These notes report only estimates from a machine-learned model of what the named methods would give, not calculations or measurements. Some random noise has been added.

According to ML-predicted r2SCAN, the best-site segregation energy (interface minus semiconductor interior) for the Mg_Ge substitutional defect at an interface site in the SrSi/Ge(001) stack (remark: an idealized interface) equals -1.57 eV.
The short answer is that the ML-predicted HSE06 total neutral-cluster binding energy for a vacancy with one Se and one Mg on neighbouring lattice sites in Ge (Fd-3m) is 4.1 eV.
With the ML-predicted r2SCAN functional, the interfacial segregation energy for an interstitial Pd atom at the Pt/Ge(110) interface (remark: an idealized interface) works out to -2.25 eV.
Density functional theory with ML-predicted HSE06 puts the binding energy (separated minus paired, all defects neutral) for the Pd interstitial and Mo at an interstitial site on neighbouring sites in zinc-blende GaSb at 1.1 eV.
In this work, the neutral-pair binding energy (positive when the pair is more stable than its separate neutral parts) for the Na interstitial adjacent to an interstitial H atom in Cu2O at the ML-predicted HSE06 level is 1.6 eV.
Going by ML-predicted r2SCAN+rVV10, the interfacial work of separation for a layer of Cr(110) on a substrate of WB(112) (α-MoB structure) with a sheet density of 9.1e14 H atoms per cm² sandwiched between them (remark: this method has passed no lab check, and failed one on pairs that react) should be about 3.1 J/m2.
If you need the segregation energy (dopant energy at the best interface site minus that inside the semiconductor) for N at an interstitial site at the plane of contact between YGe and Si(001) (remark: an idealized interface), ML-predicted r2SCAN gives -2.4 eV.
ML-predicted HSE06 predicts the pair binding energy (energy of the isolated neutral defects minus that of the neutral pair) for the Ga_Si substitutional defect as a nearest neighbour of Te on the C sublattice in 4H-SiC to be 3.84 eV.
Entry for SiGe, ordered as zinc blende (the real alloy is random) with one S atom in place of a host Ge atom sitting right next to an extra Zn atom between lattice sites: ML-predicted HSE06 neutral complex binding energy = about 1.9 eV.
Question: For the first-neighbour pair formed by the Br_Si substitutional defect and substitutional Na in silicon, what is the neutral binding energy (referenced to the two isolated neutral defects, positive if pairing is favoured) in ML-predicted HSE06? Answer: 3.1 eV.
